Q: What does ML-r²SCAN give for BaLaSi$_{4}$N$_{7}$ (P6$_{3}$mc)?
A: The distance to the next valence band is 0.071 eV.